# A fitted model's guesses (not first-principles results)

formula  theory  remark  density [g/cm³]
HfO$_{2}$–Al$_{2}$O$_{3}$–TeO$_{2}$ glass (84 mol% HfO$_{2}$, 6.4 mol% Al$_{2}$O$_{3}$, 9.6 mol% TeO$_{2}$)  ML-r2SCAN+rVV10  a learned potential made the glass  8.50
(Ta$_{2}$O$_{5}$)$_{0.358}$(Al$_{2}$O$_{3}$)$_{0.268}$(MgO)$_{0.374}$ glass  ML-r2SCAN+rVV10  a learned potential made the glass  5.94
(SiO$_{2}$)$_{0.851}$(Al$_{2}$O$_{3}$)$_{0.149}$ glass  ML-r2SCAN+rVV10  a learned potential made the glass  2.33
(Nb$_{2}$O$_{5}$)$_{0.354}$(ZrO$_{2}$)$_{0.462}$(Bi$_{2}$O$_{3}$)$_{0.146}$(Ga$_{2}$O$_{3}$)$_{0.038}$ glass  ML-r2SCAN+rVV10  a learned potential made the glass  5.61
(SnO$_{2}$)$_{0.6}$(SiO$_{2}$)$_{0.224}$(In$_{2}$O$_{3}$)$_{0.094}$(Al$_{2}$O$_{3}$)$_{0.082}$ glass  ML-r2SCAN+rVV10  a learned potential made the glass  5.45
glassy Co$_{90}$Fe$_{4}$B$_{6}$ (at.%)  ML-r2SCAN  a learned potential made the glass  8.69
amorphous Hf34Si33Zr21Ta12 oxide  ML-r2SCAN+rVV10  a learned potential made the glass  5.94
Ge$_{4}$Sb$_{53}$Te$_{43}$ glass (at.%)  ML-r2SCAN+rVV10  a learned potential made the glass  5.96
(ZrO$_{2}$)$_{0.636}$(Nb$_{2}$O$_{5}$)$_{0.156}$(BaO)$_{0.208}$ glass  ML-r2SCAN+rVV10  a learned potential made the glass  5.20
amorphous Fe57P31Ti12  ML-r2SCAN  a learned potential made the glass  6.35
Al$_{11}$Se$_{89}$ glass (at.%)  ML-r2SCAN+rVV10  a learned potential made the glass  4.08
glassy Fe$_{83}$Pd$_{15}$Si$_{2}$ (at.%)  ML-r2SCAN  a learned potential made the glass  8.16